Estimated by a model fitted to DFT

{"compound": "cubic La2O3(110) grown on orthorhombic LaScO3(100)", "method": "ML-r2SCAN+rVV10", "work of separation [J/m²]": 1.6}